Approximate values from a learned model for real and hypothetical materials (not simulated directly).

Formula; Method; Remark; Work of separation [J/m²]
Rh (111)/TiC (001) (rock salt type) stack; ML-r2SCAN+rVV10; this method failed a lab check; 3.7
Hf (0001)/MoN (10−11) (δ-MoN type) stack; ML-r2SCAN+rVV10; this method failed a lab check; 5.0
In (101)/LiAlO₂ (100) (γ-LiAlO2 type) stack; ML-r2SCAN+rVV10; this method failed a lab check; 0.4
Tl (0001)/ZrO2-terminated BaZrO₃ (001) (cubic perovskite type) stack; ML-r2SCAN+rVV10; this method failed a lab check; 0.6
Sc(0001) on AlF3(10−10) (rhombohedral trifluoride structure); ML-r2SCAN+rVV10; this method failed a lab check; 1.6
Al₃Sc (111)/Pt₂Si (101) (ThH2 type) stack; ML-r2SCAN+rVV10; this method failed a lab check; 3.0
Cd(0001) on ScN(001) (rock salt structure); ML-r2SCAN+rVV10; this method failed a lab check; 0.8
Au(111) on NiGe(111) (MnP structure); ML-r2SCAN+rVV10; this method failed a lab check; 2.1
CuAu(101) on ZrC(001) (rock salt structure); ML-r2SCAN+rVV10; this method failed a lab check; 2.2
Os (0001)/IrO₂ (100) (rutile type) stack; ML-r2SCAN+rVV10; this method failed a lab check; 3.4
Ni(111) on GaPO4(01−12) (berlinite structure); ML-r2SCAN+rVV10; this method failed a lab check; 1.1
Tl (0001)/ZnAl₂O₄ (001) (spinel type) stack; ML-r2SCAN+rVV10; this method failed a lab check; 0.5